Surrogate-model predictions

compound, method, remark, ideal work of separation [J/m2]
cubic Na2Se(111) deposited on orthorhombic BaTiO3(010), estimated r²SCAN+rVV10, -, 0.43
fcc Au(110) deposited on half-Heusler LiZnN(110), estimated r²SCAN+rVV10, this method failed a lab check: work of separation, 1.71